Surrogate-model predictions

## bcc W(110)/orthorhombic GdAlO3(100)
ML-predicted r2SCAN+rVV10 results
remark: this method failed a lab check: work of separation
work of separation (WoS): 2.17 J/m²

## cubic C(111)/tetragonal MnF2(100)
ML-predicted r2SCAN+rVV10 results
work of separation (WoS): 0.96 J/m²

## hexagonal TaSi2(10-10)/perovskite PrScO3(001)
ML-predicted r2SCAN+rVV10 results
remark: this method failed a lab check: work of separation
work of separation (WoS): 2 J/m²

## R-3c LaAlO3(10-14) on P63mc AlN(11-20)
ML-predicted r2SCAN+rVV10 results
work of separation (WoS): 2.09 J/m²